# A fitted model's guesses for possibly hypothetical materials (not first-principles results)

Mg2RuTa2 (space group #87) / ML-DFT (r2SCAN) / reflectivity at 550 nm 55.6 %
B3GaO7Sr (021) surface (space group #67), from the bulk band edges / ML-DFT (r2SCAN) / conduction band minimum below the vacuum level 2.11 eV
As3Ga2K3 (space group #147) / ML-DFT (r2SCAN) / combined IR intensity of all vibrational modes 1468 km/mol
Cs2VTe3 (space group P-1) / ML-r2SCAN+rVV10 shifted to the HSE06 gap / birefringence at 589 nm 0.78
Bi3KPPd3Zn2 (space group #119) / ML-r2SCAN+rVV10 / bulk-to-shear modulus ratio 3.60
C20H8F12N2O8Co2 (space group #2) / ML-r2SCAN+rVV10 / estimated change in band gap per unit volumetric strain 0.35 eV
BaO8Sn2U (space group #14) / ML-DFT (r2SCAN) / estimated min. direct gap (incl. SOC) 2.10 eV
MoNb5V4 (space group #123) / ML-DFT (r2SCAN) / interband contribution to ε2 at 0.75 eV 60
Co4O9P2 (space group #2) / ML-r2SCAN+U / net spin moment 0.000 Bohr magnetons per atom
KPt2Sn (space group #194) / ML-DFT (r2SCAN) / DOS at the Fermi level 0.416 per eV per atom
Ag2Au3Np3Rb3S9Se3 (space group #63), at 300 K / ML-r2SCAN+rVV10 / lattice thermal diffusivity 0.53 mm²/s
ZnBeTe2 (space group Pmc21), (010) surface / ML-r2SCAN+rVV10 / occupied surface-state level above the bulk VBM 0.211 eV
AuCsSb (space group #2) / ML-r2SCAN+rVV10 / estimated change in band gap per unit volumetric strain 0.74 eV
V2InN (space group P63/mmc) / ML-DFT (r2SCAN) / reflection dip wavelength λ_dip 617 nm
hexagonal MoN(11-20) on tetragonal Hf5Te4(110) / ML-r2SCAN+rVV10 / work function of MoN minus that of Hf5Te4 0.62 eV
Ni2O4Ta (space group #9) / ML-DFT (r2SCAN) / crystal binding energy relative to isolated atoms 5.99 eV/atom
Al4GeS8 (space group #160) / ML-HSEsol / theoretical density 2.96 g/cm3
C3Ge4Np8O (space group #166) / ML-DFT (r2SCAN) / figure of merit ρ0λ 42.7 ×10⁻¹⁶ Ω m²
F-43m ZnSe(110) on P21/c Ba2Bi2O5(100) / ML-r2SCAN+rVV10 / interfacial dipole 1.60 eV
Nb2Sb5 (space group I4/mmm) / ML-DFT (r2SCAN) / minimum plasma frequency 1.66 eV
rhombohedral As(0001) on tetragonal CoPt(101) / ML-r2SCAN+rVV10 / work function of As minus that of CoPt -0.73 eV
C10Co2CuLa2 (space group #8) / ML-DFT (r2SCAN) / net spin moment 0.001 Bohr magnetons per atom
Al2Au6Cu6Ni3Tb4 (space group #65) / ML-DFT (r2SCAN) / unscreened Drude ħω_p 4.27 eV
Al3BaNiPd2Ru6 (space group #160) / ML-DFT (r2SCAN) / abs. cross section per particle volume (small sphere in water, 400–700 nm) 12.9 μm²/μm³